We used a machine-learned model to estimate what the named method would give for every value below; these are not calculations or measurements. Some random noise has been added.

The surrogate HSE06 functional places the binding energy (drop in energy from two distant neutral defects to one neutral pair) for the vanadium-on-Si substitution in the first coordination shell of a substitutional Pt atom in Si (Fd-3m) at 1.98 eV.
For the vacancy-centred GaV cluster in Si after capturing an extra B atom between lattice sites (remark: all defects neutral), we find the surrogate HSE06 incremental interstitial binding energy to be 6.4 eV.
With surrogate r2SCAN+rVV10, the relaxed work of separation (cost per unit area of detaching the film, with the impurity on the more favourable face) for TiN(001) on TiSi(210) (FeB structure) with 7.2 S atoms per square nanometre trapped beneath the film (remark: this method has passed no lab check, and failed one on pairs that react) is about 1.17 J/m².
Question: For Te occupying one Si site at an interface site in the Bi/Si(111) stack (remark: an idealized interface), what is the segregation energy (energy change on moving the dopant from inside the semiconductor to its most stable interface site) in surrogate r2SCAN? Answer: -1.8 eV.
[surrogate HSE06] The interstitial binding energy (relative to the existing neutral cluster and a distant neutral interstitial, positive if bound) for a single Ti interstitial attached to a single Ga2V defect in silicon is 2.31 eV.
Estimated segregation energy (minimum dopant energy over interface sites minus its energy within the semiconductor) for an interstitial vanadium atom at the buried interface of YSb (rock salt)-covered Si(001) (remark: an idealized interface) (surrogate r2SCAN): about -1.57 eV.
If surrogate r2SCAN is used for interstitial Mo at the junction of V3Si and Ge(110) (remark: an idealized interface), the resulting interface segregation energy (lowest-energy interface site minus semiconductor bulk site) is about -3.5 eV.
Based on surrogate HSE06, the pairing energy (isolated neutral defects minus neutral pair, positive if bound) for the first-neighbour pair formed by a single vanadium interstitial and one Hf atom in an interstitial position in θ-Al2O3 is estimated at about 0.76 eV.
